Machine-learning estimates for materials that may not exist

Sc4Ga2O in Fd-3m by ML-r²SCAN → incompressibility 94 GPa
AlPdCoTi in F4̄3m by ML-r²SCAN → incompressibility 170 GPa